| formula | symmetry | functional | interband ε2 (0.75 eV) |
|---|---|---|---|
| MgAu₈Ir₂ intermetallic | C2/m | ML-r²SCAN | 63 |